A fitted model's guesses (not simulated directly):

Compound & Space group & System & Functional & Remark & Result \\
\hline
VTaGe$_2$ & C2/m, monoclinic & (100) surface & ML-DFT-r2SCAN & - & workfunction 4.59 eV \\
amorphous Hf94Ge6 oxide & - & - & ML-r2SCAN with HSE06's shift & a learned potential made the glass; this method failed a lab check & predicted Tauc gap 5.40 eV \\
Pd(Mn) alloy at 400 K & - & - & ML-DFT-r2SCAN & - & grain-boundary segregation free energy ΔG$_{seg}$ -0.02 eV \\
MgCu$_2$ (110) contact on Rb$_2$S$_5$ (001) & - & - & ML-r2SCAN+rVV10 with HSE06 band edges & this method failed a lab check & n-type Schottky barrier 1.20 eV \\
Al$_3$Re on an a-Al$_2$O$_3$ substrate, with 2 O/nm² at the interface & - & - & ML-DFT-r2SCAN & a learned potential made the glass; this method failed a lab check & effective work function 3.73 eV \\
AgIn4SbSe8 & R3m & - & ML-r2SCAN+rVV10 & - & bare plasma frequency ω$_{pl}$ 0.73 eV \\
FeNaRb$_2$F$_6$ & Fm$\bar{3}$m, cubic & - & ML-r2SCAN, quasi-harmonic to first order & - & r²SCAN orientation-averaged coefficient of linear thermal expansion at 300 K 30.2 ppm/K \\
CuTiTaO5 & C2/m & - & ML-DFT-r2SCAN & - & total (electronic + ionic) dielectric constant 21.8 \\